ML-DFT-r2SCAN predicts that monoclinic AgAsO$_3$ in C2/m, No. 12 has an ion-clamped dielectric constant (r²SCAN) of 4.4.
ML-PBEsol+U predicts that monoclinic RuCu$_2$F$_8$ in C2, No. 5 has an electronic dielectric constant of 3.5.
ML-DFT-HSE06 gives Mg3Cr2Si3O12 in P-1 an electronic dielectric constant of 3.2.
ML-r2SCAN and r2SCAN+rVV10 gives K2Li2UTe4 in C2/m an electronic dielectric constant of 5.7.
ML-r2SCAN+U and HSE06 predicts that Sb3O3(BO3) in P-1 has an electronic dielectric constant of 3.9.
ML-DFT-r2SCAN predicts that AlSnP3 in Pnma has an electronic dielectric constant of 15.
ML-DFT-r2SCAN predicts that H2Cd2O3 in Cmc21 has an ion-clamped dielectric constant (r²SCAN) of 4.0.
ML-DFT-r2SCAN predicts that monoclinic Sb$_2$SiSe$_5$ in C2/m, No. 12 has an ion-clamped dielectric constant (r²SCAN) of 9.